Formula & Method & Remark & ΔE_form [eV atom⁻¹] \\
\hline
non-crystalline Co–Fe–B (41 at.% Co, 32 at.% Fe and 27 at.% B) & ML-r²SCAN & a learned potential made the glass & -0.02 \\
amorphous Ti oxynitride with 43% N & ML-r2SCAN+rVV10 & a learned potential made the glass & -2.40 \\
amorphous La87Sn13 oxide & ML-r2SCAN+rVV10 & a learned potential made the glass & -3.42 \\
amorphous Ti49Nb30Fe21 & ML-r²SCAN & a learned potential made the glass & 0.13 \\